Machine-learning estimates, not calculations

Compound	Space group	Case	Method	Result
β-Si3N4	-	sulfur replacing a nitrogen atom beside gallium in place of one silicon atom	ML-HSE06	Fermi-level-dependent binding energy at mid-gap 1.03 eV
wurtzite GaN	-	Mo atom occupying a Ga site beside substitutional Ag on the Ga sublattice	surrogate HSE06	pair binding energy for a Fermi level at mid-gap 1.87 eV
monoclinic ZrO2	-	extra, interstitial O atom beside Mg in place of one Zr atom	ML-estimated HSE06	reaction energy gain for Mg_Zr(0) + O_i(0) → Mg_Zr–O_i(0) 1.25 eV
3C-SiC	-	S in place of one C atom paired with an extra, interstitial H atom	ML-estimated HSE06	binding energy (positive if they attract) (S_C(+2) + H_i(-1) → S_C–H_i(+1)) 1.44 eV
sapphire (Al2O3)	-	pair made of an interstitial vanadium atom and interstitial O	ML-estimated HSE06 hybrid DFT	binding energy (positive if they attract) (O_i(0) + vanadium_i(+1) → O_i–vanadium_i(+1)) 2.25 eV
zinc-blende GaAs	-	Nb_Ga-Se_As pair	ML-estimated HSE06	pair binding energy for a Fermi level at mid-gap 0.28 eV
ZrSiO4	I41/amd	H_i-K_i pair	estimated HSE06	pair binding energy at total charge 0 0.85 eV
beta-Ga2O3	C2/m	nearest-neighbour pair of P at a site normally held by O and the Hf_Ga substitutional defect	ML-HSE06	binding energy (attraction positive) for Hf_Ga(+1) + P_O(+1) → Hf_Ga–P_O(+2) -0.65 eV
wurtzite AlN	P63mc	C interstitial paired with the Ca_Al substitutional defect at nearest-neighbour distance	surrogate HSE06	binding energy (positive if they attract) (Ca_Al(-1) + C_i(+1) → Ca_Al–C_i(0)) 1.12 eV
bixbyite In2O3	-	complex of a copper interstitial and an oxygen atom at an interstitial site	estimated HSE06	binding energy for all-neutral constituents 1.4 eV
bixbyite Y2O3	-	Ti on Y's site next to interstitial F	surrogate HSE06	E_B (neutral) 3.13 eV
zinc-blende GaSb	F-43m	complex of an extra, interstitial H atom and a Ni interstitial	ML-predicted HSE06	pair binding energy for a Fermi level at mid-gap 0.24 eV
polar orthorhombic HfO2	-	As_O-Lu_Hf complex	ML-predicted HSE06	binding energy of the neutral pair 2.3 eV
silicon	-	interstitial Cu next to interstitial H	ML-predicted HSE06	binding energy (positive if they attract) (Cu_i(+1) + H_i(-1) → Cu_i–H_i(0)) 1.29 eV
rutile SnO2	P42/mnm	Cd_Sn-Na_Sn pair	ML-HSE06	energy released by the reaction Cd_Sn(0) + Na_Sn(+1) → Cd_Sn–Na_Sn(+1) 1.56 eV
crystalline InGaZnO4, with Ga and Zn ordered in rows	-	Al_Zn-Hf_Zn complex	estimated HSE06	binding energy (positive if they attract) (Fermi level at the conduction band's bottom) -0.51 eV
c-BN	-	complex of Ge at a site normally held by B and a single Be interstitial at nearest-neighbour separation	estimated HSE06	energy lowering upon pairing, Ge_B(0) + Be_i(0) → Ge_B–Be_i(0) 1.6 eV
wurtzite BeO	-	1NN complex of Sr substituting for Be with a single Lu atom replacing Be	ML-HSE06	pair binding energy (Lu_Be(+1) + Sr_Be(0) → Lu_Be–Sr_Be(+1)) 0.31 eV
quartz-type GeO2	-	nearest-neighbour configuration of interstitial F and Mo on the Ge sublattice	ML-HSE06	equilibrium binding energy at the conduction band's bottom 0.57 eV
Si2N2O	Cmc21	Zn replacing a Si atom next to a V_N vacancy	surrogate HSE06	binding energy (positive if they attract) (Zn_Si(0) + v_N(+1) → Zn_Si–v_N(+1)) 2.9 eV
rock-salt MgO	-	Sc_Mg-Se_O pair	estimated HSE06	pair binding energy (Sc_Mg(+1) + Se_O(+2) → Sc_Mg–Se_O(+3)) -0.87 eV
tetragonal SrTiO3	I4/mcm	C at an O site next to interstitial O	ML-HSE06	binding energy (positive if they attract) (Fermi level at mid-gap) 0.8 eV
bixbyite Sc2O3	-	carbon atom occupying an oxygen site beside an aluminum atom occupying a scandium site	ML-predicted HSE06	binding energy of the pair in charge state 0 0.86 eV
ZB InP	-	Al substituting for In as a nearest neighbour of a single Cl atom replacing P	estimated HSE06	binding energy (positive if they attract) (Al_In(0) + Cl_P(+1) → Al_In–Cl_P(+1)) 0.1 eV
zinc-blende AlAs	F-43m	complex of C in place of one As atom and Cu replacing an Al atom	ML-estimated HSE06	fixed-charge binding energy (q = -2) -0.48 eV
α-quartz SiO2	-	Ga on Si's site next to Na on Si's site	ML-HSE06	binding energy (attraction positive) for Ga_Si(0) + Na_Si(+1) → Ga_Si–Na_Si(+1) 2.02 eV
fluorite CeO2	-	Ag-on-Ce substitution immediately neighbouring an interstitial Cl atom	estimated HSE06	complex binding energy, Ag_Ce(+1) + Cl_i(+1) → Ag_Ce–Cl_i(+2) 1.42 eV
zinc-blende GaP	-	Y occupying one Ga site directly beside one Fe atom in an interstitial position	ML-HSE06	complex binding energy, Y_Ga(0) + Fe_i(0) → Y_Ga–Fe_i(0) 0.2 eV
CaF2	Fm-3m	complex of a F_Ca substitution and a Mg atom occupying a Ca site	ML-predicted HSE06	binding energy, neutral complex from neutral partners 0.44 eV
2H-MoS2	-	C on the S site paired with a Fe interstitial	surrogate HSE06	binding energy when E_F lies at the conduction band's bottom 1.72 eV
hexagonal La2O3	P-3m1	one Cu atom in an interstitial position in the first coordination shell of I at a site normally held by O	estimated HSE06	binding energy associated with I_O(+3) + Cu_i(+3) → I_O–Cu_i(+6) -0.78 eV
HfZrO4	Pc	complex of substitutional Ga on the O sublattice and a Na_Zr substitution, an ordered alloy	ML-predicted HSE06	charge-neutral pair binding energy 7.4 eV